Calculated results with some random noise added

approximate HSE06 run on MgO (Fm-3m, No. 225), Mg vacancy next to a Mg vacancy (remark: v_Mg–v_Mg(-4) may not be converged) finished: binding energy (positive if they attract) (v_Mg(-2) + v_Mg(-2) → v_Mg–v_Mg(-4)) = -1.84 eV
approximate HSE06 run on β-Ga2O3 (C2/m), Li on Ga's site next to a vacancy of O finished: binding energy (positive if they attract) (Fermi level at the host's own trapped hole's level) = 0.23 eV
approximate HSE06 run on zircon-type ZrSiO4, O vacancy next to Si-site Al finished: transition level above valence band (-1/-2) = 7.01 eV
approximate r²SCAN run on YF3 (Pnma), Fe migration by the interstitial mechanism, orthorhombic, charge +3, unpaired electrons: 5 finished: migration barrier (along [0 1 0]) = 1.89 eV
approximate HSE06 run on diamond-cubic Ge (Fd-3m), Si on Ge's site next to a vacancy of Ge (remark: Si_Ge–v_Ge(-4) is lower with its parts further apart; at or just beyond a band edge in HSE06) finished: transition level above valence band (-3/-4) = 0.5 eV
approximate HSE06 run on ordered Hf0.5Zr0.5O2 (Pc, No. 7), interstitial H atom next to O-site C, alloy in an ordered configuration finished: transition level above valence band (-1/-3) = 5.46 eV
approximate HSE06 run on baddeleyite-type HfO2, interstitial F atom next to O-site C (remark: C_O–F_i(+4) can rearrange into a lower defect; C_O–F_i can rearrange into a lower defect; F_i can rearrange into a lower defect) finished: binding energy (positive if they attract) (C_O(+5) + F_i(-1) → C_O–F_i(+4)) = 2.86 eV
approximate HSE06 run on alpha-Al2O3 (R-3c, No. 167), Al-site La next to O-site Cl (remark: Cl_O–La_Al(-1) has rearranged away from the named sites; the host may rearrange around Cl_O–La_Al(-1); the host may rearrange around Cl_O(-1)) finished: binding energy (positive if they attract) (Cl_O(-1) + La_Al(0) → Cl_O–La_Al(-1)) = 0.83 eV
approximate HSE06 run on ZB GaAs, Ga vacancy next to Ga-site Zn (remark: Zn_Ga–v_Ga(0) can rearrange into a lower defect; the host may rearrange around Zn_Ga–v_Ga(0); Zn_Ga–v_Ga can rearrange into a lower defect; v_Ga can rearrange into a lower defect) finished: binding energy (positive if they attract) (Zn_Ga(-1) + v_Ga(0) + h⁺ → Zn_Ga–v_Ga(0)) = 0.33 eV
approximate HSE06 run on c-Si, P at a substitutional site next to C at a substitutional site finished: transition level below conduction band (+1/0) = 0.98 eV
approximate HSE06 run on wurtzite AlN (P63mc), Ca on Al's site next to Y on Al's site finished: transition level below conduction band (0/-1) = 4.73 eV
approximate HSE06 run on α-quartz GeO2 (P3_121, No. 152), Ge-site Si next to Ge-site Hf finished: transition level above valence band (+1/0) = 0.34 eV
approximate HSE06 run on bixbyite Y2O3, Y-site Si next to O-site N finished: transition level above valence band (+1/0) = 2.67 eV
approximate HSE06 run on diamond (C), Mg at a substitutional site next to Be at a substitutional site finished: binding energy (positive if they attract) (Be_C(-1) + Mg_C(-1) → Be_C–Mg_C(-2)) = 4.27 eV
approximate HSE06 run on alpha-GaN, interstitial F atom next to N-site S (remark: F_i can rearrange into a lower defect) finished: binding energy (positive if they attract) (between neutral defects) = 3.64 eV
approximate HSE06 run on baddeleyite (ZrO2), O-site F next to O-site F finished: binding energy (positive if they attract) (F_O(0) + F_O(+1) → F_O–F_O(+1)) = 0.05 eV